Read every value below as a machine-learned estimate of what the stated method would give, not as a calculation or measurement. Some random noise has been added.

The ML-estimated HSE06 prediction for the complex binding energy for neutral defects (energy released on pairing) of a C-on-O substitution complexed with an interstitial Pd atom in α-quartz GeO2 is 4.73 eV.
Density functional theory with ML-estimated HSE06 puts the defect binding energy (pair and separate parts all uncharged, positive means bound) for 1L MoS<sub>2</sub> with a single fluorine atom replacing S sitting right next to an adsorbed sodium atom at 1.1 eV.
Question: For Mo(Zn)-Cd(Zn) in ZnSe (zinc selenide), what is the E_bind for neutral pair from neutral constituents (positive means attraction) in ML-estimated HSE06? Answer: about 1.3 eV.
For the pair binding energy (neutral pair from neutral constituents, positive if bound) of the (Te_P–La_In) defect complex in InP, ML-estimated HSE06 yields 0.38 eV.
Based on ML-estimated HSE06, the binding energy of the complex (positive means attraction) for neutral pair from neutral constituents for Co on B's site next to interstitial Zr in h-BN (P63/mmc) is estimated at 4.36 eV.
For In on Al's site next to interstitial Fe in theta-Al2O3 (C2/m), the ML-estimated HSE06 binding energy (positive if they attract) (between neutral defects) is 1.15 eV.
Evaluating the E<sub>bind</sub> (neutral pair from neutral constituents, positive = bound) for N on O's site next to interstitial Hf in HfO2 (Pca21) with ML-estimated HSE06 gives about 4.80 eV.
For reference, the ML-estimated HSE06 pairing energy for neutral defects (energy released on pairing) for the Ba(B)-Wᵢ associate in hexagonal boron nitride is about 5.34 eV.
Property: binding energy of the complex for neutral defects (energy cost of separating the pair); system: the F self-interstitial complexed with a Zn dopant on a Ca site in cubic calcium fluoride; ML-estimated HSE06 value: 1.27 eV.
We report the ML-estimated HSE06 binding energy (positive if they attract) (between neutral defects) for the V_{Zn}–Ru_{Zn} center in B4 ZnO as about 3.1 eV.
Next is the (B$_\text{Ga}$–Pt$_\text{i}$) defect complex in zinc-blende GaP, where ML-estimated HSE06 puts the pairing energy (energy cost of separating the pair) for neutral defects at 1.16 eV.
If ML-estimated HSE06 is used for P incorporated on the As sublattice complexed with Br incorporated on the As sublattice in zinc-blende GaAs, the resulting binding energy (positive if they attract) (between neutral defects) is 0.37 eV.
We report the ML-estimated HSE06 binding energy E_b (energy released on pairing) for neutral defects for the Na–Cu complex (Na_i–Cu_i) in cubic zinc monoselenide as about 1.1 eV.
If ML-estimated HSE06 is used for C on O's site next to P on O's site in wurtzite ZnO (P63mc), the resulting binding energy (neutral defects, positive if bound) is 1.3 eV.
The binding energy (positive if they attract) (between neutral defects) that ML-estimated HSE06 assigns to a vacancy of Ga next to Ca on Ga's site in InGaZnO4 (P2/m, an ordered alloy) is about -0.4 eV.
The ML-estimated HSE06 prediction for the binding energy (positive if they attract) (between neutral defects) of Be on Ga's site next to Sc on In's site in InGaZnO4 (P2/m, an ordered alloy) is 0.74 eV.
Modelling a nearest-neighbor As_Ce–Nb_i pair in ceria (CeO2) with ML-estimated HSE06, one finds that the binding energy for neutral pair from neutral constituents (energy released on pairing) is 2.7 eV.
